Estimates for ideal, clean interfaces

Q: What does ML-r2SCAN+rVV10 give for Cmcm ZrGe₂(010)/Fd-3m ZrW₂(110)?
A: The work of separation is 4.14 J m-2.

Q: What does ML-r2SCAN+rVV10 give for I41md NbAs(101) on P42/nmc HfO2(101) (remark: this method failed a lab check: work of separation)?
A: The work of separation is 1.53 J m-2.

Q: What does ML-r2SCAN+rVV10 give for Pm-3m TiIr3(111) on I41/amd SrCu2O2(100) (remark: this method failed a lab check: work of separation)?
A: The work of separation is 2.06 J m-2.

Task: estimate the ML-r2SCAN+rVV10 result for P63/mmc Mg(0001) on Pm-3m LaMg(110).
Answer: work of separation 1.49 J m-2

Task: estimate the ML-r2SCAN+rVV10 result for Pm-3m CsAu(110)/P2₁2₁2₁ BaSiO₃(001).
Answer: work of separation 0.45 J m-2

Task: estimate the ML-r2SCAN+rVV10 result for P63/mmc Ti(0001) on Fm-3m Rh2P(110).
Answer: work of separation 4.71 J m-2

Task: estimate the ML-r2SCAN+rVV10 result for Fm-3m ZrN(100)/P-1 HfZrO₄(001) [baddeleyite (001)] (remark: this method failed a lab check: work of separation).
Answer: work of separation 2.05 J m-2

Q: What does ML-r2SCAN+rVV10 give for I4/mmm NbGa₃(001)/R-3m BaGeF₆(01-12) (remark: this method failed a lab check: work of separation)?
A: The work of separation is 0.43 J m-2.